Output of a DFT surrogate for known or invented materials (not first-principles results)

Task: estimate the ML-r2SCAN+D3 result for amorphous Ge11Ga6S83 (remark: a learned potential made the glass).
Answer: estimated band gap Eg excluding band-tail states 2.1 eV